Estimates for ideal, clean interfaces

| compound | functional | remark | work of separation [J/m²] |
|---|---|---|---|
| Au (110)/YSi (010) | ML-predicted r2SCAN+rVV10 | - | 3.14 |
| Ni3Sn4 (20-1)/RbLuSe2 (0001) | ML-predicted r2SCAN+rVV10 | this method failed a lab check: work of separation | 0.47 |
| Ir2Si (001)/RbTmO2 (10-11) | ML-predicted r2SCAN+rVV10 | this method failed a lab check: work of separation | 0.93 |
| Nb3Sn (111)/Ho (0001) | ML-predicted r2SCAN+rVV10 | - | 3.19 |
| rhombohedral Ga2O3 (10-11)/BeF2 (10-10) | ML-predicted r2SCAN+rVV10 | - | 1.39 |
| Pnma YScO3(001) on P63/mmc CuScO2(11-20) | ML-predicted r2SCAN+rVV10 | - | 1.73 |
| ScAl3 (110)/LaCuOSe (100) | ML-predicted r2SCAN+rVV10 | this method failed a lab check: work of separation | 1.65 |
| Sn(100) on TiAl-ended Ti3AlC(111) (antiperovskite structure) | ML-predicted r2SCAN+rVV10 | this method has passed no lab check, and failed one on pairs that react | 2.71 |
| Mo3Ga (110)/bcc W (110) | ML-predicted r2SCAN+rVV10 | - | 5.18 |
| Cu2O (111)/Na3Sb (0001) | ML-predicted r2SCAN+rVV10 | - | 1.09 |
| ZrTe2 (0001)/ThSiO4 (110) | ML-predicted r2SCAN+rVV10 | this method failed a lab check: work of separation | 0.27 |
| Li3Sb (111)/Ga4GeO8 (20-1) | ML-predicted r2SCAN+rVV10 | - | 1.05 |
| PrHg (111)/BaCO3 (100) | ML-predicted r2SCAN+rVV10 | this method failed a lab check: work of separation | 1.02 |
| SrTl (110)/Ni2In3 (10-10) | ML-predicted r2SCAN+rVV10 | - | 1.74 |
| Cu (111)/HgCdTe2 (112) [zincblende (110)] | ML-predicted r2SCAN+rVV10 | this method failed a lab check: work of separation | 1.25 |
| P63/mmc BaAgSb(0001) on P-3m1 MgCl2(0001) | ML-predicted r2SCAN+rVV10 | - | 0.26 |
| R-3m PdCoO2(0001) on Pnma LaBO3(100) | ML-predicted r2SCAN+rVV10 | this method failed a lab check: work of separation | 1.84 |
| TaRu (111)/InGaP2 (100) [zincblende (110)] | ML-predicted r2SCAN+rVV10 | this method failed a lab check: work of separation | 2.85 |
| La (111) on RuSi (110) | ML-predicted r2SCAN+rVV10 | this method has passed no lab check, and failed one on pairs that react | 2.74 |
| NbB (001)/LaRh (010) | ML-predicted r2SCAN+rVV10 | - | 2.58 |
| Ru (10-10)/RbLuSe2 (11-20) | ML-predicted r2SCAN+rVV10 | this method failed a lab check: work of separation | 1.51 |
| MnPt (110)/Na2O (110) | ML-predicted r2SCAN+rVV10 | this method failed a lab check: work of separation | 1.88 |
| CrB (111)/Ni3S2 (10-11) | ML-predicted r2SCAN+rVV10 | - | 2.26 |
| Fm-3m InTe(111) on Cmmm BiTi8O7(010) | ML-predicted r2SCAN+rVV10 | - | 1.07 |